Surrogate-model predictions

* Ge, S–Na complex (S$_{\mathrm{Ge}}$–Na$_{\mathrm{i}}$): estimated HSE06 (remark: shallow levels aren't counted) E(+1/-1) - E$_{VBM}$ 0.72 eV
* α-Al2O3 in R-3c, Hf on Al's site next to interstitial Cu: surrogate HSE06 (remark: shallow levels aren't counted) acceptor ionization energy (0/-1) 7.28 eV
* rhombohedral LaAlO3 in R-3c, Y on La's site next to a vacancy of Al: estimated HSE06 (remark: shallow levels aren't counted) E(+1/0) - E$_{VBM}$ 0.73 eV
* Si, defect pair of C at an interstitial site and vanadium at an interstitial site: ML-estimated HSE06 (remark: shallow levels aren't counted) acceptor ionization energy (0/-1) 1.06 eV
* monoclinic ZrO2 in P21/c, Cu on Zr's site next to interstitial Mn: estimated HSE06 (remark: shallow levels aren't counted) E(+1/0) - E$_{VBM}$ 2.11 eV
* monoclinic HfO$_2$, B–N complex (B$_{\mathrm{Hf}}$–N$_{\mathrm{O}}$): estimated HSE06 (remark: shallow levels aren't counted) E(-2/-3) - E$_{VBM}$ 5.59 eV
* ordered Hf$_{0.5}$Zr$_{0.5}$O$_2$ in Pc, monoclinic, Li–S complex (Li$_{\mathrm{Hf}}$–S$_{\mathrm{O}}$), long-range-ordered alloy: ML-HSE06 (remark: shallow levels aren't counted) E(+3/+1) - E$_{VBM}$ 1.79 eV
* zinc-blende SiGe in F-43m, Hf on Ge's site next to I on Ge's site, an ordered alloy: ML-predicted HSE06 (remark: shallow levels aren't counted) E(+1/0) - E$_{VBM}$ 1.03 eV